Estimated by a model fitted to DFT

* orthorhombic SrZrO₃(001)/ScF₃(110) stack: surrogate r²SCAN+rVV10 work of separation W_sep 2.29 J/m²
* Pm-3m TbHg(110) on F-43m AlP(110): surrogate r²SCAN+rVV10 (remark: this method failed a lab check: work of separation) work of separation W_sep 1.95 J/m²
* YB₁₂(100)/Gd₂BiO₂(001) stack: surrogate r²SCAN+rVV10 work of separation W_sep 3.04 J/m²
* interface between Sc(0001) and rock salt-structured HfC(110): surrogate r²SCAN+rVV10 (remark: this method has passed no lab check, and failed one on pairs that react) work of separation W_sep 4.59 J/m²
* Gd₂BiO₂(001)/SbI₃(0001) stack: surrogate r²SCAN+rVV10 (remark: this method failed a lab check: work of separation) work of separation W_sep 1.93 J/m²
* interface between V(110) and orthorhombic perovskite-structured YAlO₃(001): surrogate r²SCAN+rVV10 (remark: this method failed a lab check: a work of adhesion's change between two substrates) work of separation W_sep 2.46 J/m²
* I-42d SiO2(110) on P-31m PbSb2O6(10-11): surrogate r²SCAN+rVV10 work of separation W_sep 2.07 J/m²
* TaB₂(10-11)/Ra(110) stack: surrogate r²SCAN+rVV10 work of separation W_sep 1.64 J/m²
* rhombohedral Ga₂O₃(01-12)/Sr₃BiN(110) stack: surrogate r²SCAN+rVV10 work of separation W_sep 1.59 J/m²
* Pd(100)/Ni₂Si(001) stack: surrogate r²SCAN+rVV10 work of separation W_sep 4.3 J/m²
* P4/mmm CoPt(001) on Fd-3m MgSc2S4(100): surrogate r²SCAN+rVV10 (remark: this method failed a lab check: work of separation) work of separation W_sep 1.96 J/m²
* Ti₃Al(0001)/NiTiO₃(0001) stack: surrogate r²SCAN+rVV10 (remark: this method failed a lab check: work of separation) work of separation W_sep 3.02 J/m²
* I4/mmm BaO2(001) on Cc Ga2Se3(010): surrogate r²SCAN+rVV10 work of separation W_sep 0.53 J/m²
* Fd-3m Lu2Ti2O7(110) on P-4m2 Ga2AsP(100) [zincblende (110)]: surrogate r²SCAN+rVV10 work of separation W_sep 0.53 J/m²
* LaPb₃(111)/SnF₃(111) stack: surrogate r²SCAN+rVV10 (remark: this method failed a lab check: work of separation) work of separation W_sep 0.68 J/m²
* Ca(100)/BaSrTi₂O₆(110) [perovskite (100)] stack: surrogate r²SCAN+rVV10 (remark: this method failed a lab check: work of separation) work of separation W_sep 2.83 J/m²
* I41/amd Sn(110) on I4/mcm W2B(101): surrogate r²SCAN+rVV10 work of separation W_sep 3.05 J/m²
* MgSiN₂(010)/InBO₃(10-11) stack: surrogate r²SCAN+rVV10 work of separation W_sep 1.76 J/m²
* ZnCr₂O₄(100)/cubic C(100) stack: surrogate r²SCAN+rVV10 work of separation W_sep 4.91 J/m²
* CaS(100)/ZnGeAs₂(100) stack: surrogate r²SCAN+rVV10 work of separation W_sep 0.68 J/m²
* TbAs(100)/AgInO₂(01-12) stack: surrogate r²SCAN+rVV10 (remark: this method failed a lab check: work of separation) work of separation W_sep 1.23 J/m²
* P6/mmm TiB2(10-11) on C2/m CuAl(11-2): surrogate r²SCAN+rVV10 work of separation W_sep 3.16 J/m²
* Ta₂Se(001)/Cu₂SiSe₃(010) stack: surrogate r²SCAN+rVV10 (remark: this method failed a lab check: work of separation) work of separation W_sep 0.35 J/m²
* AlGaN₂(010) [wurtzite (10-10)]/rhombohedral Ga₂O₃(10-11) stack: surrogate r²SCAN+rVV10 work of separation W_sep 2.19 J/m²
* Th(111)/SnF₃(111) stack: surrogate r²SCAN+rVV10 (remark: this method failed a lab check: work of separation) work of separation W_sep 2.03 J/m²
* Al(111)/Rb₂Se(111) stack: surrogate r²SCAN+rVV10 (remark: this method failed a lab check: work of separation) work of separation W_sep 0.27 J/m²
* Fm-3m Ac(110) on Pm-3m SrTiO3(110): surrogate r²SCAN+rVV10 (remark: this method failed a lab check: work of separation) work of separation W_sep 1.8 J/m²
* Cmcm CaTi2O4(001) on I4/mcm Zr2Si(001): surrogate r²SCAN+rVV10 work of separation W_sep 2.55 J/m²
* CoSi(110)/Sr₂SnS₄(100) stack: surrogate r²SCAN+rVV10 (remark: this method failed a lab check: work of separation) work of separation W_sep 0.75 J/m²
* ZnRh₂O₄(111)/CaSO₄(100) stack: surrogate r²SCAN+rVV10 work of separation W_sep 0.78 J/m²
* cubic ZnS(110)/Sr₃P₄(010) stack: surrogate r²SCAN+rVV10 work of separation W_sep 0.9 J/m²
* Pt₃Ge(112)/LaCuO₃(11-20) stack: surrogate r²SCAN+rVV10 work of separation W_sep 2.35 J/m²